# Machine-learning estimates (not first-principles results)

compound  symmetry  system  functional  remark  defect formation energy E^f for a mid-gap Fermi level [eV]
indium scandium oxide (In3ScO6)  R-3  O_{i}, optimal growth conditions for forming the defect  ML-r2SCAN with HSE06 band edges  further charges may be stable  2.77